- a-Si–Ta–Y–O–N (16.5 at.% Si, 11.2 at.% Ta, 7.4 at.% Y, 50.6 at.% O and 14.3 at.% N): ML-hybrid DFT (HSE06) (remark: a learned potential made the glass) predicted energy gap including band tails 3.91 eV
- Ni₄S (P4̄2₁c, tetragonal), (101)-oriented surface: ML-DFT (r2SCAN) vacuum work function 4.68 eV